Surrogate-model predictions

Fm-3m Co2FeSi(110) on Cmcm CaAg(001) was studied in ML-r²SCAN+rVV10, where its work of separation equals 2.4 J/m².
Within ML-r²SCAN+rVV10, Ga₂O₃(112̄0) (corundum structure) covered by Re(0001) (remark: this method failed a lab check: a work of adhesion's change between two substrates) is found to have a work of separation of 2 J/m².
P6̄m2 TaN(101̄0) on P4/nmm ZrS(001) was studied in ML-r²SCAN+rVV10, where its work of separation equals 1.4 J/m².
Within ML-r²SCAN+rVV10, P6322 Ni3N(10-11) on Cmcm InVO4(010) (remark: this method failed a lab check: work of separation) is found to have a work of separation of 1.6 J/m².